Estimated by a model fitted to DFT

{"compound": "wurtzite GaN", "space_group": "P63mc", "system": "complex of one Cr atom in an interstitial position and one Be atom in place of a host Ga atom at nearest-neighbour separation", "method": "ML-estimated HSE06", "remark": "shallow levels aren't counted", "ε(+2/+1) referenced to the valence band edge [eV]": 1.15}
{"compound": "Hf0.5Zr0.5O2 in hafnia's polar orthorhombic form, with Hf and Zr in alternate (001) planes", "system": "La occupying one Hf site directly beside S occupying one O site", "method": "estimated HSE06", "remark": "shallow levels aren't counted", "+3/+1 ionization level above the VBM [eV]": 1.69}
{"compound": "Si", "system": "defect pair of an interstitial vanadium atom and a substitutional fluorine impurity", "method": "estimated HSE06", "remark": "shallow levels aren't counted", "(+1/+2) defect level above the top of the valence band [eV]": 0.08}
{"compound": "HfO2", "space_group": "Pca21", "system": "Nb on Hf's site next to Sc on Hf's site", "method": "estimated HSE06", "remark": "shallow levels aren't counted", "transition level for -1/-2 relative to the VBM [eV]": 4.69}
{"compound": "cubic BN", "system": "substitutional cadmium on the boron sublattice paired with a H_i interstitial", "method": "ML-HSE06", "remark": "shallow levels aren't counted", "(+1/0) level measured from the valence band maximum [eV]": 0.24}
{"compound": "3C-silicon carbide", "space_group": "F4̄3m", "system": "complex formed by an interstitial vanadium atom and a Be-on-Si substitution", "method": "surrogate HSE06", "remark": "shallow levels aren't counted", "transition level above valence band (+2/+1) [eV]": 0.24}
{"compound": "beta-Si3N4", "space_group": "P63/m", "system": "Ga substituting for Si next to the Si-on-N substitution", "method": "ML-predicted HSE06", "remark": "shallow levels aren't counted", "transition level above valence band (+1/0) [eV]": 1.89}
{"compound": "zinc-blende SiGe", "space_group": "F-43m", "system": "nearest-neighbor pair of a Li interstitial and O substituting for Si, an ordered alloy", "method": "surrogate HSE06", "remark": "shallow levels aren't counted", "transition level for +1/0 relative to the VBM [eV]": 0.58}
{"compound": "quartz-type GeO2", "system": "Be occupying one Ge site paired with a single B atom replacing Ge at nearest-neighbour distance", "method": "ML-HSE06", "remark": "shallow levels aren't counted", "thermodynamic 0/-1 level above the valence band [eV]": 2.12}
{"compound": "monoclinic ZrO2", "space_group": "P21/c", "system": "Cl in place of one O atom paired with Ga on the O site", "method": "estimated HSE06", "remark": "shallow levels aren't counted", "transition level above valence band (+6/+4) [eV]": 2.02}
{"compound": "wurtzite BeO", "system": "1NN complex of Ga occupying one Be site with the Hf_Be substitutional defect", "method": "ML-predicted HSE06", "remark": "shallow levels aren't counted", "ε(+1/0) − E_V [eV]": 7.13}
{"compound": "orthorhombic Si2N2O", "system": "Lu substituting for Si paired with the V_N defect at nearest-neighbour distance", "method": "ML-HSE06", "remark": "shallow levels aren't counted", "transition level above valence band (+2/0) [eV]": 1.14}
{"compound": "cuprite (Cu2O)", "system": "Hf replacing a Cu atom paired with substitutional Na on the Cu sublattice", "method": "ML-estimated HSE06", "remark": "shallow levels aren't counted", "transition level for 0/-1 relative to the VBM [eV]": 2.01}
{"compound": "C", "space_group": "Fd-3m", "system": "Se on the C sublattice and Br substituting for C side by side", "method": "ML-predicted HSE06", "remark": "shallow levels aren't counted", "location of ε(+2/+1) above the valence band edge [eV]": 1.26}
{"compound": "In0.5Ga0.5As, with In and Ga in alternate (001) planes (the real alloy is mostly random)", "system": "Y on Ga's site next to interstitial Cl", "method": "estimated HSE06", "remark": "shallow levels aren't counted", "thermodynamic charge transition level (+1/-1) from the valence band [eV]": 0.41}
{"compound": "wurtzite ZnO", "space_group": "P63mc", "system": "Te on O's site next to interstitial Cr", "method": "ML-estimated HSE06", "remark": "shallow levels aren't counted", "ε(+3/+2) above the valence band maximum [eV]": 0.6}
{"compound": "zircon, ZrSiO4", "system": "complex of interstitial K and a single Zn atom replacing Si at nearest-neighbour separation", "method": "estimated HSE06", "remark": "shallow levels aren't counted", "energy of the +1/0 transition above the valence band top [eV]": 1.01}
{"compound": "zinc-blende BAs", "system": "Ge occupying one B site and the Ti_B substitutional defect side by side", "method": "estimated HSE06", "remark": "shallow levels aren't counted", "transition level for +1/0 relative to the VBM [eV]": 1.77}
{"compound": "alpha-Al2O3", "space_group": "R-3c", "system": "Cl_i defect with substitutional Ca on the Al site as its nearest neighbour", "method": "ML-estimated HSE06", "remark": "shallow levels aren't counted", "+3/+2 ionization level above the VBM [eV]": 0.12}
{"compound": "zinc-blende GaP", "system": "nearest-neighbour configuration of the Cu_i defect and Ge occupying one Ga site", "method": "ML-HSE06", "remark": "shallow levels aren't counted", "transition level for +2/0 relative to the VBM [eV]": 1.44}
{"compound": "alpha-quartz SiO2", "system": "nearest-neighbor pair of Na in place of one Si atom and C at a Si site", "method": "surrogate HSE06", "remark": "shallow levels aren't counted", "0/-1 level, VBM-referenced [eV]": 2.14}
{"compound": "crystalline InGaZnO4, with Ga and Zn ordered in rows", "system": "Hf-on-In substitution as a nearest neighbour of one Ag atom in place of a host Ga atom", "method": "ML-estimated HSE06", "remark": "shallow levels aren't counted", "ε(+1/0) above the valence band maximum [eV]": 0.61}
{"compound": "wurtzite AlN", "space_group": "P63mc", "system": "Be_Al-I_N complex", "method": "ML-predicted HSE06", "remark": "shallow levels aren't counted", "transition level for +1/-1 relative to the VBM [eV]": 4.95}
{"compound": "MgO", "space_group": "Fm-3m", "system": "In on Mg's site next to interstitial Ni", "method": "ML-estimated HSE06", "remark": "shallow levels aren't counted", "transition level above valence band (0/-1) [eV]": 6.32}